A fitted model's guesses (not first-principles results)

[ML-r2SCAN meta-GGA] CaY4Ti5 in P4/mmm (remark: probably metallic, and in good metals electrons carry most of the heat): minimum lattice thermal conductivity = 0.628 W/(m·K)